Machine-learning estimates, not calculations

The V_As-Se_As associate in GaAs (gallium arsenide) was studied in ML-HSE, where its binding energy (positive if they attract) (Se_As(+1) + v_As(+1) → Se_As–v_As(+2)) equals -0.04 eV. Within ML-estimated HSE, the P_Al-N_Al associate in AlN (aluminum nitride) (remark: shallow levels aren't counted) is found to have a transition level below conduction band (-1/-2) of 1.25 eV. Within ML-HSE, the F_O-Ag_Hf associate in monoclinic hafnium oxide [P21/c, monoclinic] is found to have a binding energy (positive if they attract) (Fermi level at the host's own trapped hole's level) of 0.14 eV. Pt_i diffusion in La2O3 (lanthanum oxide) [P-3m1, trigonal] (hexagonal, +1 charge state) was studied in ML-estimated r²SCAN, where its migration barrier equals 1.08 eV. The Sc_Si-S_O associate in quartz (silica) [P3221, trigonal] was studied in ML-HSE (remark: shallow levels aren't counted), where its transition level above valence band (+1/0) equals 2.19 eV. Within ML-predicted HSE, the Si_N-La_Si associate in beta-silicon nitride [P63/m, hexagonal] (remark: shallow levels aren't counted) is found to have a transition level above valence band (+2/+1) of 1.75 eV. Within ML-estimated HSE, the F_C-Al_C associate in 4H-silicon carbide is found to have a binding energy (positive if they attract) (Fermi level at mid-gap) of 1.74 eV. As on O's site next to Mg on Ti's site in anatase TiO2 [I41/amd] was studied in estimated HSE, where its binding energy (positive if they attract) (As_O(+3) + Mg_Ti(-2) → As_O–Mg_Ti(+1)) equals 1.22 eV.